Rough figures, taken from calculations and perturbed at random

1. monoclinic HfO2 in P21/c, La on Hf's site next to Si on Hf's site: approximate HSE06 (remark: the host may rearrange around La_Hf–Si_Hf(+2)) transition level above valence band (+2/0) 0.54 eV